Surrogate-model predictions

Mo (110)/NbO (110)
functional: ML-predicted r2SCAN+rVV10
remark: this method has passed no lab check, and failed one on pairs that react
W_sep: 3.64 J/m²

Cmcm CaAg(001) on P42/mnm IrO2(100)
functional: ML-predicted r2SCAN+rVV10
W_sep: 3.07 J/m²

Cmcm YGe3(001) on Pm-3m MgAu(111)
functional: ML-predicted r2SCAN+rVV10
W_sep: 1.78 J/m²

Fm-3m Rb2Se(111) on R-3m MgB9N(0001)
functional: ML-predicted r2SCAN+rVV10
W_sep: 0.77 J/m²

tetragonal Ti₅Te₄ (100)/orthorhombic MgTi₂O₅ (001) interface
functional: ML-predicted r2SCAN+rVV10
remark: this method failed a lab check: work of separation
W_sep: 0.88 J/m²

bct In (001)/face-centered cubic Au (111) interface
functional: ML-predicted r2SCAN+rVV10
W_sep: 1.81 J/m²

cubic Fe (110)/orthorhombic Ti₆Ge₅ (011) interface
functional: ML-predicted r2SCAN+rVV10
W_sep: 3.98 J/m²

P42/nmc ZrO2(101) on P-3m1 La2O2Se(0001)
functional: ML-predicted r2SCAN+rVV10
W_sep: 1.47 J/m²